Q: What does ML-r2SCAN+rVV10 give for Sr3LiHf3ScAl12Cu4 (F-43m)?
A: The heat of formation is -0.34 eV atom⁻¹.